ML estimates for real and hypothetical materials.

Crystal, Symmetry, Functional, Result
NaK2AuO2, #58, ML-HSE06, predicted electronic band gap Eg with SOC included 3.4 eV
Ba5In4Te4S7, #44, ML-r²SCAN+rVV10, vibrational contribution to the free energy at 1000 K -470 meV per atom
RbLaSb3Au3Se10, #12, ML-r²SCAN+rVV10, energy spacing of the two uppermost valence bands 0.17 eV
CaTaN4, I41/amd, ML-r2SCAN, mean atomic volume 14 Å^3/atom
Ra4Mg(CN2)4F2, #14, ML-HSE06, sub-gap reflectivity R 0.08
BaPt2Sn2, #11, ML-r2SCAN, "abs. cross section per particle volume (small sphere in water, 400–700 nm) 29 μm²/μm³"
FeCoNiCu, #47, ML-r2SCAN, atomization energy per atom 4.5 eV per atom
Zr5TiAl6, #71, ML-r2SCAN, atomization energy per atom 5.0 eV per atom
CdNiZr2O6, P-31c, ML-r²SCAN with spin–orbit coupling, spin splitting of the valence band 0.0 meV
Ti6RhPt5, #12, ML-r2SCAN, mean atomic volume 15 Å^3/atom
Sc5Te3, P63/mcm, ML-r2SCAN, longitudinal elastic wave velocity (vl) 4.6 km s⁻¹
Co(PH3)2Cl2, #12, ML-r²SCAN+U+rVV10 and HSE06, total infrared absorption intensity 1563 km/mol